Machine-learning estimates, not calculations

* HfO2 (Pca21), Se on O's site next to Si on Hf's site: ML-estimated DFT-HSE06 association energy (Fermi level in the middle of the gap, energy released on pairing) 1.66 eV
* wurtzite GaN (P63mc), C on Ga's site next to Hf on Ga's site: ML-estimated DFT-HSE06 association energy (Fermi level at the valence band maximum, energy released on pairing) -0.12 eV
* sapphire (aluminium oxide), complex of a substitutional Zn impurity at the Al site and a substitutional S impurity at the O site (Zn_Al–S_O): ML-predicted DFT-HSE06 association energy (S_O^{1+} + Zn_Al^{1-} ⇌ (S_O–Zn_Al)^{0}, energy released on pairing) 1.06 eV
* HfZrO4 (Pc), Ga on Hf's site next to Mn on Hf's site, an ordered alloy: surrogate DFT-HSE06 association energy (Fermi level in the middle of the gap, energy released on pairing) 0.03 eV